Surrogate-model predictions

| formula | theory | remark | W_sep [J m⁻²] |
|---|---|---|---|
| orthorhombic CaAg (010) on top of rhombohedral RbLuSe2 (10-14) | estimated r2SCAN+rVV10 | this method failed a lab check: work of separation | 0.9 |